# Output of a DFT surrogate for possibly hypothetical materials (not simulated directly)

Calculations on a Cu₃Au gate electrode on SiO₂ with ML-DFT-r2SCAN (remark: a learned potential made the glass) yield a unrelaxed work of separation of 0.3 J/m².
With ML-DFT-r2SCAN, we obtain for a CoMn gate electrode on ZrO₂ (remark: a learned potential made the glass) a unrelaxed work of separation of 2.3 J/m².
With ML-DFT-r2SCAN, we obtain for a CaLa gate electrode on Al₂O₃, interfacial oxygen 7 nm⁻² (remark: a learned potential made the glass) a unrelaxed work of separation of 2.6 J/m².
With ML-DFT-r2SCAN, we obtain for a crystalline Hf₃NiN₄ gate electrode on ZrO₂ (remark: a learned potential made the glass) a unrelaxed work of separation of 2.6 J/m².